Surrogate-model predictions for real and hypothetical materials (not calculations)

With ML-r²SCAN, we obtain for Zn5Cr4La2 (space group Fmmm, no. 69) a V/N of 18.9 Å³/atom.